Machine-learning estimates for known or invented materials

GaAs (001) with a Sm overlayer
functional: ML-DFT (r2SCAN)
γ_int: -3.64 J/m^2

Au in P63/mmc, neutral Au vacancy, Au-rich
functional: ML-DFT (r2SCAN)
defect formation energy: 0.45 eV

amorphous Si82Y7La6Al5 oxide
functional: ML-hybrid DFT (HSE06)
remark: a learned potential made the glass
predicted gap with tail states: 5.95 eV

AlAs (110) with a CaGe overlayer
functional: ML-DFT (r2SCAN)
γ_int: -0.16 J/m^2

Zr₂Hf₃Ge₄ in Pnma, #62
functional: ML-r2SCAN+rVV10
predicted energy gap: 0.00 eV

Ba₂CaBN₃ in P4/mmm, #123, (110)-oriented surface, from the bulk band edges
functional: ML-hybrid DFT (HSE06)
ionization potential (IP): 2.54 eV

Mn₃MoRe₂ in Cmmm, #65, (100)-oriented surface
functional: ML-DFT (r2SCAN)
E_vac − EF: 4.61 eV

Mg₂Ti₃O₈ in P6₃mc, #186, Nb atom occupying a Ti lattice site (Nb(Ti))
functional: ML-hybrid DFT (HSE06)
remark: further charges may be stable
E(0/+) - E_VBM: 3.66 eV

In₀.₉₃₇₅Ga₀.₀₆₂₅As₀.₁₈₇₅P₀.₈₁₂₅/Ga₀.₆₂₅Al₀.₃₇₅Sb heterojunction on a (001) InAs substrate
functional: ML-HSE06 + spin-orbit coupling
remark: this method failed a lab check
CBM of Al₀.₃₇₅Ga₀.₆₂₅Sb relative to In₀.₉₃₇₅Ga₀.₀₆₂₅As₀.₁₈₇₅P₀.₈₁₂₅: 0.90 eV

Sr₃Ge₂Sb₄ in Pc, #7, (112̄)-oriented surface
functional: ML-r2SCAN+rVV10
γ_surf: 0.63 J/m^2

amorphous Zr₁₉.₂Al₁₀.₈La₆.₁O₆₃.₈
functional: ML-DFT (r2SCAN)
remark: a learned potential made the glass
εs: 19.8

amorphous Al₃₃.₅Sr₅.₇Zr₁.₆O₅₉.₂
functional: ML-DFT (r2SCAN)
remark: a learned potential made the glass
εs: 9.5

BiNbReO₆ in R3, #146, N atom occupying an O lattice site (N(O))
functional: ML-r2SCAN with HSE06 band edges
remark: further charges may be stable
E(-/0) - E_VBM: 0.34 eV

ZrTi/amorphous ZrO₂ interface
functional: ML-DFT (r2SCAN)
remark: a learned potential made the glass
rigid work of separation: 4.51 J/m^2

Te2O5 in P21, O vacancy
functional: ML-r2SCAN with HSE06 band edges
remark: further charges may be stable
E(-/0) - E_VBM: 2.44 eV

CoV2S6 in P-1, at 300 K
functional: ML-r2SCAN+U
monoisotopic lattice thermal conductivity: 7.3 W/m·K

Sc₂FeIn₂ in P4/mbm, #127
functional: ML-DFT (r2SCAN)
ħω_p: 3.07 eV

LiNp₂Nb₃O₁₃ in Pmma, #51
functional: ML-DFT (r2SCAN)
effective mass of a hole (m*h): 12.6 m_0

Na₃LiMo₆Se₈ in P1̄, #2
functional: ML-r2SCAN+rVV10
remark: without LO-TO splitting
ω_max(Γ): 351 1/cm

Sr₂AgZn₇ in P4̄m2, #115
functional: ML-r2SCAN+rVV10
bulk modulus: 58 GPa

copper containing dissolved hafnium at 400 kelvin
functional: ML-DFT (r2SCAN)
grain boundary segregation free energy: -0.88 eV

HfSi₂Tc₂Pd in Immm, #71
functional: ML-DFT (r2SCAN)
enthalpy of formation: -0.67 eV atom⁻¹

K₃NaLi₃CuGe₈ in I4̄2d, #122, (112)-oriented surface
functional: ML-DFT (r2SCAN)
γ_surf: 0.41 J/m^2

melt-quenched amorphous Sn₀.₄₄In₀.₄₁Zn₀.₁₅O₁.₆₅
functional: ML-r2SCAN+rVV10
remark: a learned potential made the glass
formation energy per atom (E_form): -1.74 eV atom⁻¹